Learned estimates of DFT results for real and hypothetical materials

| Crystal | Symmetry | System | Method | Remark | Result |
|---|---|---|---|---|---|
| Cr3MoAs2O9 | Cc, monoclinic | - | ML-r²SCAN+U | - | hole effective mass mp* 12 m₀ |
| In3AsS2(110) surface | I4/mmm, tetragonal | - | ML-r²SCAN+rVV10 | - | electron work function 4.1 eV |
| CrNiAs2(010) surface | Pnnm, orthorhombic | - | ML-DFT-r2SCAN | - | electron work function 5.0 eV |
| AlGaAs (12.5% Al)–In0.3125Al0.6875As0.5Sb0.5 heterointerface on a (110) GaSb substrate | - | - | ML-HSE06 with spin–orbit coupling | this method failed a lab check | ΔEv (first layer relative to the second layer) 0.1 eV |
| two-layer TaPd2Se3 slab | - | - | ML-r²SCAN+rVV10 | this method failed a lab check | separation work 0.37 J/m2 |
| Ti9Ni3BiSb9 | Cmmm | - | ML-DFT-r2SCAN | - | plasma frequency ωp 2.1 eV |
| Ba2NdB5AsN6 | P4/mmm | - | ML-DFT-HSE06 | 4f levels left out | estimated band gap 0.0 eV |
| interface between Hf2Pd and c-BN(001) | - | - | ML-r²SCAN with HSE06 band edges | this method failed a lab check | barrier height ΦBn 3.0 eV |
| amorphous Si85Ta15 oxide | - | - | an ML model of a learned potential | - | mass per unit volume 2.9 g/cc |
| Y6Te2P3S | I4mm | - | ML-DFT-r2SCAN | - | estimated band gap 0.0 eV |
| LiCdFeF6 | P-31c, trigonal | - | ML-DFT-r2SCAN | - | shear modulus G 31 GPa |
| amorphous Si55B25La20 oxide | - | - | ML-r²SCAN with HSE06's shift | a learned potential made the glass; this method failed a lab check | estimated optical gap E_opt from Tauc extrapolation 6.6 eV |
| interface between cadmium and zinc oxide (0001) | - | - | ML-DFT-r2SCAN | - | interfacial energy 0.7 J/m2 |
| Ca3Zn3Ti(110) surface | Cmcm, orthorhombic | - | ML-DFT-r2SCAN | - | electron work function 2.7 eV |
| Ti40In21MoN13 | P6_3/mcm, hexagonal | - | ML-DFT-r2SCAN | - | estimated band gap 0.0 eV |
| amorphous Hf59Al26Ba15 oxide | - | - | ML-r²SCAN+rVV10 | a learned potential made the glass | modulus of elasticity in tension 115 GPa |
| Gd on 6H-SiC(000-1) | - | - | ML-DFT-r2SCAN | - | interfacial energy 0.7 J/m2 |
| zinc-blende InN | - | point defect N_In | ML-r²SCAN with HSE06 band edges | further charges may be stable | (+1/0) CTL above the VBM 0.5 eV |
| CrFeHgF9 | P6_3, hexagonal | - | ML-DFT-HSE06 | - | estimated band gap 3.1 eV |
| VAu2 on InP(001) | - | - | ML-r²SCAN with HSE06 band edges | this method failed a lab check | barrier height ΦBn 0.4 eV |
| interface between Ta3Sn and silicon(111) | - | - | ML-r²SCAN with HSE06 band edges | this method failed a lab check | barrier height ΦBn 0.4 eV |
| In2SbP | I-42d | - | ML-r²SCAN+rVV10 | - | isotropic average of the lattice thermal conductivity tensor at 300 K without isotopic disorder (phonon Boltzmann equation, r2SCAN meta-GGA) 14 W/m-K |
| Mo | Im-3m | dilute Se solute | ML-DFT-r2SCAN | - | heat of solution with respect to the pure elemental solute 1.5 eV |
| Cu2Hg3O5 | C2/c, monoclinic | - | ML-DFT-r2SCAN | without LO-TO splitting | maximum zone-center phonon frequency (no LO-TO splitting) 638 1/cm |
| Fd-3m Ge(110) on P21/c SrBiO3(10-1) | - | - | ML-r²SCAN+rVV10 with HSE06 band edges | - | ΔEv (film relative to the substrate) 0.9 eV |
| ordered BeGe0.5Si0.5P2 | I-4, tetragonal | point defect Nb_Si | ML-r²SCAN with HSE06 band edges | further charges may be stable | acceptor ionization energy (0/-1) 1.4 eV |
| SrHf0.25Sn0.75O3–lead hafnate heterointerface on a (001) La0.5Y0.5ScO3 substrate | - | - | an ML model of a dielectric-dependent hybrid with spin–orbit coupling | this method failed a lab check | ΔEc (second layer relative to the first layer) -0.7 eV |
| AgCuAl2Se4 | I-42m | (110) surface | ML-DFT-r2SCAN | - | surface formation energy 0.4 J/m2 |
| amorphous SiO2/HfO2 with an oxide layer of 75% Ce and 25% Sn | - | - | ML-DFT-r2SCAN | a learned potential made the glass; this method failed a lab check; the HfO2 is largely crystalline | ΔVth -0.42 V |
| monolayer BiOI on Nb2CS2 | - | - | ML-r²SCAN+rVV10 with HSE06 band edges | this method failed a lab check | barrier height ΦBn 0.9 eV |
| Ta2Ni | Fmmm | (110) surface | ML-DFT-r2SCAN | - | electron work function 4.1 eV |
| La2V3Si4 | P21/c | neutral Si vacancy, Si-rich | ML-DFT-r2SCAN | - | formation energy 2.9 eV |